Predictions of a model fitted to DFT for real and hypothetical materials:

Within ML-r2SCAN, a-SiTaTiOxNy (Si:Ta:Ti = 61:36:3, O:N = 83:17) (remark: a learned potential made the glass) is found to have a formation energy E_f of -2.54 eV per atom.
Within ML-r2SCAN, amorphous Si59Mg41 oxynitride with 36% N (remark: a learned potential made the glass) is found to have a formation energy E_f of -2.21 eV per atom.
Within ML-r2SCAN+D3, amorphous Si5Se95 (remark: a learned potential made the glass) is found to have a formation energy E_f of 0.02 eV per atom.
Within ML-r2SCAN, a-Ta₀.₃₈Si₀.₃₂Y₀.₃O₂.₀₄ (remark: a learned potential made the glass) is found to have a formation energy E_f of -3.20 eV per atom.
Within ML-r2SCAN, amorphous Si68Sc32 oxynitride with 22% N (remark: a learned potential made the glass) is found to have a formation energy E_f of -2.68 eV per atom.
Within ML-r2SCAN, a-Si₀.₄₇Sr₀.₃La₀.₂₃O₁.₅₈₅ (remark: a learned potential made the glass) is found to have a formation energy E_f of -3.28 eV per atom.
Within ML-r2SCAN, amorphous Si82S14Ti4 oxide (remark: a learned potential made the glass) is found to have a formation energy E_f of -2.82 eV per atom.
Within ML-r2SCAN, a-Y₀.₄₉Si₀.₃₂Al₀.₁₃Ti₀.₀₆O₁.₆₉ (remark: a learned potential made the glass) is found to have a formation energy E_f of -3.42 eV per atom.
Within ML-r2SCAN, a-SiLaOxNy (Si:La = 77:23, O:N = 82:18) (remark: a learned potential made the glass) is found to have a formation energy E_f of -2.72 eV per atom.
Within ML-r2SCAN, amorphous Ta96Sr4 oxide (remark: a learned potential made the glass) is found to have a formation energy E_f of -2.82 eV per atom.
Within ML-r2SCAN, amorphous La54Si28Al18 oxide (remark: a learned potential made the glass) is found to have a formation energy E_f of -3.44 eV per atom.
Within ML-r2SCAN, a-SiSrOxNy (Si:Sr = 84:16, O:N = 73:27) (remark: a learned potential made the glass) is found to have a formation energy E_f of -2.41 eV per atom.